Predictions of a model fitted to DFT for known or invented materials:

W$_3$Ir$_4$Ga in P4/mmm by ML-r2SCAN meta-GGA => visible transmittance T$_{vis}$ at a film thickness of 10 nm 14.7 %
Sc$_6$CrCu$_2$ in P$\bar{6}$2m by ML-r2SCAN meta-GGA => visible transmittance T$_{vis}$ at a film thickness of 10 nm 34.4 %
La$_2$ReCd$_2$ in C2/m by ML-r2SCAN meta-GGA => visible transmittance T$_{vis}$ at a film thickness of 10 nm 23.0 %
GeTe$_2$ in P$\bar{3}$m1 by ML-r2SCAN+rVV10 => visible transmittance T$_{vis}$ at a film thickness of 10 nm 30.0 %
V$_4$MgB in P4/mcc by ML-r2SCAN meta-GGA => visible transmittance T$_{vis}$ at a film thickness of 10 nm 18.4 %
O$_3$Sc$_3$Cu in R$\bar{3}$ by ML-r2SCAN meta-GGA => visible transmittance T$_{vis}$ at a film thickness of 10 nm 53.0 %
Nb$_4$TaS$_3$ in Pmmm by ML-r2SCAN meta-GGA => visible transmittance T$_{vis}$ at a film thickness of 10 nm 21.3 %
AgGeTe$_6$Rh$_4$ in Cmmm by ML-r2SCAN meta-GGA => visible transmittance T$_{vis}$ at a film thickness of 10 nm 23.0 %